Output of a DFT surrogate for known or invented materials (not simulated directly).

When Y3In4Ge in I4/mcm, No. 140 is calculated with ML-r2SCAN, quasi-harmonic to first order, the mean linear thermal expansion coefficient at 300 K from r2SCAN is 15.6 ppm/K.